Task: estimate the ML-r2SCAN result for amorphous Al35La34Si31 oxynitride with 21% N (remark: a learned potential made the glass).
Answer: formation energy -2.86 eV/atom

Q: What does ML-r2SCAN give for ScF₃ (space group P2/c, No. 13)?
A: The mean electron effective mass is 5.1 electron masses.

Task: estimate the ML-r²SCAN+rVV10 with HSE06 band edges result for the KTaO₃(110) (cubic perovskite type)–CuZn(110) interface.
Answer: electron barrier -0.34 eV

Q: What does ML-r2SCAN give for Hf₂Zr₃Zn₅N₅ (space group P2₁/m, No. 11)?
A: The resistivity at 300 K is 34.1 μΩ cm.